Estimated by a model fitted to DFT

[ML-predicted HSE06] wurtzite GaN (space group P63mc), Si on Ga's site next to Y on Ga's site: pair binding energy (Si_Ga^+ + Y_Ga^0 -> (Si_Ga–Y_Ga)^+, energy released on pairing) = 0.14 eV
[estimated HSE06] α-Al2O3 (space group R-3c), Sb on Al's site next to interstitial O: pair binding energy (Sb_Al^2+ + O_i^+ -> (Sb_Al–O_i)^3+, energy released on pairing) = -0.91 eV
[ML-estimated HSE06] 4H-SiC (space group P6_3mc, #186), carbon–chromium defect pair (C_Si–Cr_i): pair binding energy (C_Si^0 + Cr_i^2+ -> (C_Si–Cr_i)^2+, energy released on pairing) = 1.63 eV
[ML-predicted HSE06] monoclinic InGaZnO4 (space group P2/m, #10), calcium–lithium defect pair (Ca_In–Li_Ga), atomically ordered alloy: pair binding energy (n-type limit, E_F = E_c, energy released on pairing) = -0.72 eV
[estimated HSE06] sphalerite ZnTe, fluorine–oxygen defect pair (F_Te–O_i): pair binding energy (F_Te^- + O_i^0 -> (F_Te–O_i)^-, energy released on pairing) = 0.75 eV
[estimated HSE06] cubic diamond (C), silicon–lithium defect pair (Si_C–Li_i): pair binding energy (Si_C^0 + Li_i^- -> (Si_C–Li_i)^-, energy released on pairing) = 1.14 eV
[ML-predicted HSE06] c-In2O3, iron–tin defect pair (Fe_In–Sn_In): pair binding energy (Fe_In^0 + Sn_In^+ -> (Fe_In–Sn_In)^+, energy released on pairing) = 0.01 eV
[surrogate HSE06] beta-Si3N4 (space group P6_3/m, #176), niobium–tantalum defect pair (Nb_Si–Ta_Si): pair binding energy (Nb_Si^+ + Ta_Si^+ -> (Nb_Si–Ta_Si)^2+, energy released on pairing) = -0.3 eV
[surrogate HSE06] monoclinic Ga2O3, zinc–oxygen defect pair (Zn_Ga–O_i): pair binding energy (E_F = E_v + E_g/2, energy released on pairing) = 0.18 eV
[surrogate HSE06] rhombohedral LaAlO3, phosphorus–rhenium defect pair (P_La–Re_La): pair binding energy (P_La^2+ + Re_La^3+ -> (P_La–Re_La)^5+, energy released on pairing) = 0.19 eV
[ML-estimated HSE06] α-quartz GeO2 (space group P3121), Mg on Ge's site next to interstitial H: pair binding energy (E_F = E_v + E_g/2, energy released on pairing) = 2.35 eV
[ML-predicted HSE06] 3C-GaP, vacancy–vacancy defect pair (V_Ga–V_Ga): pair binding energy (n-type limit, E_F = E_c, energy released on pairing) = -2.58 eV
[ML-estimated HSE06] rutile SnO2 (space group P4_2/mnm, #136), sulfur–zinc defect pair (S_O–Zn_Sn): pair binding energy (S_O^2+ + Zn_Sn^2- -> (S_O–Zn_Sn)^0, energy released on pairing) = 2.7 eV
[ML-predicted HSE06] zinc-blende GaAs, zinc–arsenic defect pair (Zn_Ga–As_i): pair binding energy (Zn_Ga^- + As_i^+ -> (Zn_Ga–As_i)^0, energy released on pairing) = 0.68 eV
[ML-predicted HSE06] monoclinic HfZrO4 (space group Pc, #7), aluminum–phosphorus defect pair (Al_Hf–P_Zr), atomically ordered alloy: pair binding energy (Al_Hf^- + P_Zr^- -> (Al_Hf–P_Zr)^2-, energy released on pairing) = 0.26 eV
[ML-HSE06] cubic CaF2, arsenic–phosphorus defect pair (As_Ca–P_F): pair binding energy (neutral defects, energy released on pairing) = 4.19 eV